Machine-learning estimates, not calculations

Within surrogate HSE06, C on the O sublattice and the As-on-Zr substitution side by side in monoclinic ZrO2 (remark: shallow levels aren't counted) is found to have a location of ε(-3/-5) above the valence band edge of 5.15 eV.